Estimated by a model fitted to DFT

Compound & Theory & Remark & Work of separation [J/m²] \\
\hline
Mo(110) on Bi$_2$SiO$_5$(110) & ML-predicted r2SCAN+rVV10 & this method failed a lab check: work of separation & 2.19 \\
TbHg(100) on Cu(100) & ML-predicted r2SCAN+rVV10 & - & 3.01 \\
C2/c Ba2ZnO3(001) on Pnma LaYO3(100) & ML-predicted r2SCAN+rVV10 & - & 1.37 \\
Pb(111) on SrF2(111) (fluorite structure) & ML-predicted r2SCAN+rVV10 & this method failed a lab check: a work of adhesion's change between two substrates & 0.25 \\
LaSn$_3$(100) on CrB(111) & ML-predicted r2SCAN+rVV10 & - & 2.37 \\
AgScO$_2$(01$\bar{1}$2) on InAs(110) & ML-predicted r2SCAN+rVV10 & - & 0.55 \\
FePt(001) on AlF$_3$(11$\bar{2}$0) & ML-predicted r2SCAN+rVV10 & this method failed a lab check: work of separation & 0.71 \\
Ba$_3$SiO$_5$(001) on Ca$_2$Ta$_2$O$_7$(100) & ML-predicted r2SCAN+rVV10 & - & 1.99 \\
YZn(100) on Ca$_2$Nb$_2$O$_7$(110) & ML-predicted r2SCAN+rVV10 & this method failed a lab check: work of separation & 1.63 \\
FeCo(110) on GaSb(100) & ML-predicted r2SCAN+rVV10 & this method failed a lab check: work of separation & 2.27 \\
CuAlTe$_2$(110) on GaSb(110) & ML-predicted r2SCAN+rVV10 & - & 1.13 \\
TiSi$_2$(111) [Fddd] on ScPd$_3$(100) & ML-predicted r2SCAN+rVV10 & - & 3.62 \\
R-3m Sb(0001) on Cmcm HfSi2(001) & ML-predicted r2SCAN+rVV10 & - & 0.77 \\
ZrRu(110) on Ni$_3$C(10$\bar{1}$4) & ML-predicted r2SCAN+rVV10 & - & 4.61 \\
AgMg(110)/Nb$_2$O$_5$(100) & ML-predicted r2SCAN+rVV10 & this method failed a lab check: a work of adhesion's change between two substrates & 1.35 \\
YZn(110) on ZnGa$_2$O$_4$(110) & ML-predicted r2SCAN+rVV10 & this method failed a lab check: work of separation & 2.9 \\
Ti$_2$C(111) on ScB$_2$(0001) & ML-predicted r2SCAN+rVV10 & - & 8.64 \\
Pt$_2$B(0001) on VB$_2$(10$\bar{1}$1) & ML-predicted r2SCAN+rVV10 & - & 3.61 \\
CaMoO$_4$(112) on ZnCO$_3$(10$\bar{1}$4) & ML-predicted r2SCAN+rVV10 & - & 0.62 \\
Nb$_5$Te$_4$(100) on ZnGeP$_2$(100) & ML-predicted r2SCAN+rVV10 & this method failed a lab check: work of separation & 0.84 \\
Fm-3m Rh(111) on I4/mcm Ta2Ni(211) & ML-predicted r2SCAN+rVV10 & - & 6.19 \\
P63/mmc Ti(10-10) on I4/mmm Gd2BiO2(103) & ML-predicted r2SCAN+rVV10 & - & 3.11 \\
Fd-3m ZrMo2(100) on Pnma CaTiO3(010) & ML-predicted r2SCAN+rVV10 & this method failed a lab check: work of separation & 2.98 \\
TiAl(101) on Bi$_2$O$_2$Se(112) & ML-predicted r2SCAN+rVV10 & this method failed a lab check: work of separation & 1.75 \\